Learned estimates of DFT results for known or invented materials (not calculations)

Compound  Space group  Theory  Maximum phonon wavenumber [cm^-1]
orthorhombic Na₂Ta₂SiGeO₁₀  I222, no. 23  ML-DFT (r2SCAN)  1079
monoclinic Rb₂(TeH₃)₂Ge₂  C2/m, no. 12  ML-DFT (r2SCAN)  2353
TlZn4Sb3O12  R3  ML-DFT (r2SCAN)  733
monoclinic Sr₂Zr₃O₈  C2/m, no. 12  ML-DFT (r2SCAN)  678
rhombohedral ScZr₃F₁₅  R3̄c, no. 167  ML-DFT (r2SCAN)  665
orthorhombic CaB₆H₇  Cmc2₁, no. 36  ML-DFT (r2SCAN)  2775
monoclinic Ac₂O₂(SO₄)  C2/c, no. 15  ML-DFT (r2SCAN)  1181
hexagonal Co₃Ni  P6₃/mmc, no. 194  ML-DFT (r2SCAN)  309
rhombohedral NaVO₃  R3c, no. 161  ML-r2SCAN+U  970
SmBiO3  R-3  ML-DFT (r2SCAN)  594
KRbGa2O4  Pban  ML-DFT (r2SCAN)  801
hexagonal Cs₂NaAs  P6₃/mmc, no. 194  ML-r2SCAN+rVV10  177